* CuAl2Se4 (I-4): ML-r²SCAN+rVV10 log moment slope with log volume 1.22
* La6Mn9CoI3O36 (P63): ML-DFT (r2SCAN) log moment slope with log volume 0.27
* TiVCrMn intermetallic (P4/nmm): ML-DFT (r2SCAN) log moment slope with log volume 2.56
* lanthanum cobalt silicide La2Co5Si4 (Fmmm): ML-DFT (r2SCAN) log moment slope with log volume 2.01
* VMn4Ir intermetallic (F-43m): ML-DFT (r2SCAN) log moment slope with log volume 2.06
* Zn35MoO36 (P3m1): ML-DFT (r2SCAN) log moment slope with log volume 0.08
* aluminum zinc molybdenum carbide Al14Zn4MoC3 (C2/m): ML-DFT (r2SCAN) log moment slope with log volume 3.36
* V2Ga28Pd6Ru35Rh8 (I4/mmm): ML-DFT (r2SCAN) log moment slope with log volume 6.10
* lanthanum nickel palladium silicide La2NiPdSi4 (Amm2): ML-DFT (r2SCAN) log moment slope with log volume 2.72
* GdTl intermetallic (Pm-3m): ML-DFT (r2SCAN) log moment slope with log volume 0.02
* VAl6Cu (P4/mmm): ML-DFT (r2SCAN) log moment slope with log volume 3.71
* manganese tin selenide Mn2SnSe6 (C2/m): ML-r²SCAN+rVV10 log moment slope with log volume 0.30
* strontium cobalt oxide Sr2CoO3 (Immm): ML-r²SCAN+U log moment slope with log volume 0.13
* CaCu3Mn3RuO12 (R-3): ML-r²SCAN+U log moment slope with log volume 0.76
* V6Mo2Mn intermetallic (C2/m): ML-DFT (r2SCAN) log moment slope with log volume 9.13
* V2HIn6 (C222): ML-DFT (r2SCAN) log moment slope with log volume 1.77